Machine-learning estimates for known or invented materials (not simulated directly).

formula  symmetry  case  method  remark  result
Na3ErHg9Te6I12  C2  interstitial I, in the growth that favours it most  ML-r2SCAN+rVV10 with HSE06 band edges  further charges may be stable  ΔH_f (E_F = E_VBM + E_g/2) 1.4 eV
InAlTe3  Cc  B-for-In substitution, optimal growth conditions for forming the defect  ML-r2SCAN+rVV10 with HSE06 band edges  further charges may be stable  ΔH_f (E_F = E_VBM + E_g/2) 1.2 eV
Zr3SiO8  I-42m  Tb on Zr's site, in the growth that favours it most  ML-r2SCAN with HSE06 band edges  further charges may be stable  ΔH_f (E_F = E_VBM + E_g/2) -0.3 eV
Rb3Li2In4As9  I4/mmm  In vacancy  an ML model of the study of a defect (r2SCAN+rVV10, against HSE06's band edges, with one trapped carrier's self-interaction removed)  further charges may be stable  energy of formation of the defect with the Fermi energy at the gap centre, in the growth limit that favours it 1.5 eV
InSe  Pnnm  Se vacancy, optimal growth conditions for forming the defect  ML-r2SCAN+rVV10 with HSE06 band edges  further charges may be stable  ΔH_f (E_F = E_VBM + E_g/2) 1.2 eV
LaVO4  C2/c  antisite La on the vanadium sublattice, optimal growth conditions for forming the defect  ML-r2SCAN with HSE06 band edges  further charges may be stable  ΔH_f (E_F = E_VBM + E_g/2) 3.3 eV
Y2Se3  C2/m  antisite Y on the Se sublattice, optimal growth conditions for forming the defect  ML-r2SCAN+rVV10 with HSE06 band edges  further charges may be stable  ΔH_f (E_F = E_VBM + E_g/2) 1.6 eV
BaTmCuS3  Pnma  interstitial Tm, optimal growth conditions for forming the defect  ML-r2SCAN with HSE06 band edges  further charges may be stable  ΔH_f (E_F = E_VBM + E_g/2) 3.9 eV
In3GaP4  P-43m  interstitial H, in the growth that favours it most  ML-r2SCAN with HSE06 band edges  further charges may be stable  ΔH_f (E_F = E_VBM + E_g/2) 1.6 eV
SrCa2O3  P-3m1  interstitial H  an ML model of the study of a defect (r2SCAN, against HSE06's band edges)  further charges may be stable  energy of formation of the defect with the Fermi energy at the gap centre, in the growth limit that favours it 1.3 eV
AlSiP  P3m1  S-for-P substitution, optimal growth conditions for forming the defect  ML-r2SCAN with HSE06 band edges  further charges may be stable  ΔH_f (E_F = E_VBM + E_g/2) 0.1 eV
Cd5OS4  I-4m2  antisite S on the Cd sublattice, optimal growth conditions for forming the defect  ML-r2SCAN+rVV10 with HSE06 band edges  further charges may be stable  ΔH_f (E_F = E_VBM + E_g/2) 2.9 eV